## ordered In0.5Al0.5F3 in R-3, F-site vacancy (VF)
ML-r2SCAN with HSE06 band edges results
remark: further charges may be stable
trap level Et − Ev (1+/0): 5.85 eV